| Crystal | Space group | Functional | Hydrogen adsorption energy calculated with the r²SCAN functional [eV] |
|---|---|---|---|
| tetragonal Ti5Al2Ge(114) surface | I4/mmm | ML-DFT-r2SCAN | -1.37 |